Estimated by a model fitted to DFT

At the surrogate r²SCAN level, interstitial F (F_i) diffusion in zinc blende ZnS (singly negative) shows a migration barrier of 1.24 eV.
At the estimated HSE level, a complex of N in an interstitial position and Fe in an interstitial position in diamond cubic Si (No. 227) shows an association energy ((Fe_i-N_i)⁺¹ from Fe_i⁺¹ + N_i⁰, energy released on pairing) of 1.27 eV.
At the ML-predicted HSE level, a complex of Zn at the Al position and Sr at the Al position in sapphire (Al2O3) shows an association energy ((Sr_Al-Zn_Al)⁻² from Sr_Al⁻¹ + Zn_Al⁻¹, energy released on pairing) of -0.4 eV.
At the ML-estimated HSE level, a complex of Be in an interstitial position and Zn at the In position in bixbyite In2O3 (remark: shallow levels aren't counted) shows a (+2/+1) CTL above the VBM of 0.04 eV.
At the surrogate HSE level, F on O's site next to interstitial Fe in hexagonal La2O3 (P-3m1) (remark: shallow levels aren't counted) shows a (+2/+1) CTL above the VBM of 3.23 eV.
At the estimated HSE level, a complex of Zn at the Ti position and Zn at the Ti position in anatase TiO2 (No. 141) (remark: shallow levels aren't counted) shows a (−2/−4) CTL above the VBM of 1.52 eV.
At the surrogate HSE level, a complex of a vacant C site and antisite Si on the C sublattice in 4H-SiC shows an association energy ((Si_C-Vac_C)⁻¹ from Si_C⁰ + Vac_C⁻¹, energy released on pairing) of 1.37 eV.
According to ML-predicted HSE, C on O's site next to Ga on Sc's site in cubic Sc2O3 (Ia-3) (remark: shallow levels aren't counted) has a (0/−1) CTL below the CBM of 2.32 eV.